Surrogate-model predictions (not simulated directly).

Compound; Space group; Case; Theory; Remark; Result
Pr2Ti2O7 gate dielectric on ML MoSe2; -; -; ML-r²SCAN with hybrid band edges; "a learned potential made the glass; this method failed a lab check; 4f levels left out"; barrier height for electrons going from MoSe2 to Pr2Ti2O7 2.18 eV
non-crystalline Si0.73Al0.27O0.99N0.58; -; -; ML-r²SCAN+rVV10; a learned potential made the glass; E_form -2.23 eV per atom
Sc2Te5O13; P-1; (001) surface, from the bulk band edges; ML-hybrid DFT (HSE06); -; ionization potential 5.86 eV
RbZn3InS5; P1; chromium substitutional on zinc; ML-hybrid DFT (HSE06); further charges may be stable; acceptor ionization energy (-/0) 2.55 eV
iron(III) niobate; I4_1md; temp. 300 K; ML-r²SCAN+U; -; lattice thermal conductivity κl in the absence of isotopic disorder 4.9 W/(m K)
Nb6C2Se3S; C2/m; -; ML-DFT (r2SCAN); -; plasma frequency 3.20 eV
P63mc CdSe(11-20) on Pm-3m CsPbCl3(110); -; -; ML-r²SCAN+rVV10 with HSE06 band edges; -; barrier height for holes going from CdSe to CsPbCl3 -0.40 eV
magnesium molybdate; P2/c; vacancy-mediated oxygen self-diffusion, ion charge: -2, path: the easiest; ML-r²SCAN on a learned potential's paths; -; activation barrier for hopping 1.02 eV
NbZr2; P-62m; -; ML-DFT-PBEsol; -; formation enthalpy 0.10 eV per atom
Zr3SiO8; Cmmm; -; ML-DFT (r2SCAN); -; high-frequency dielectric constant ε∞ (r2SCAN) 4.77
Hf(10-10) (P6_3/mmc)/LiCl(100) (Fm-3m) interface, lattice match 2; -; -; ML-r²SCAN+rVV10; this method failed a lab check; W_sep 0.62 J m⁻²
PdCsAs; P2_1/c; -; ML-DFT (r2SCAN); -; plasma frequency 1.74 eV
Pt3Sn(111)/Zr-terminated SrZrO3(101) stack; -; -; ML-r²SCAN+rVV10 with HSE06 band edges; -; Schottky barrier to the conduction band 2.62 eV
BiAg2La5; I4/mcm; La–Ag antisite pair, charge: 0; ML-DFT (r2SCAN); -; swap energy ΔE_swap for two nearby atoms 1.27 eV
PbI2(0001) (P6_3mc) [4H polytype]/RbHoS2(0001) (R-3m) interface; -; -; ML-r²SCAN+rVV10; this method failed a lab check; W_sep 0.18 J m⁻²
Li14BaF16; I4/mmm; (103) surface; ML-DFT (r2SCAN); -; γ_surf 0.54 J m⁻²
barium fluoride(331) surface; Fm-3m; -; ML-DFT (r2SCAN); -; γ_surf 0.45 J m⁻²
monolayer WSi2N4 on PtTe2; -; -; ML-r²SCAN+rVV10; -; unrelaxed work of separation W_sep 0.28 J m⁻²
NdCu3I3Cl3; P-31m; interstitial H; an ML model of the study of a defect (r²SCAN+rVV10, against HSE06's band edges); further charges may be stable; defect formation energy for a midgap Fermi level, minimized over the allowed atomic chemical potentials 1.34 eV
Fe3ZnAl2Nb6C4(21-30) surface; P-6; -; ML-r²SCAN+rVV10; -; E_vac − EF 3.98 eV
V2ZrO6; Cm; -; ML-DFT (r2SCAN); -; direction-averaged coefficient of linear thermal expansion (CLTE) at 300 K 5.8 10⁻⁶/K
Tc2La2O7; P-3c1; temp. 300 K; ML-DFT (r2SCAN); -; lattice thermal conductivity κl in the absence of isotopic disorder 2.90 W/(m K)
K2AlHF4; P4/mmm; neutral K vacancy, K-rich; ML-DFT (r2SCAN); -; ΔEf 4.56 eV
P63/mcm Ta5N6(10-12) on 4H SiC(10-10); -; -; ML-r²SCAN+rVV10; this method failed a lab check; W_sep 3.09 J m⁻²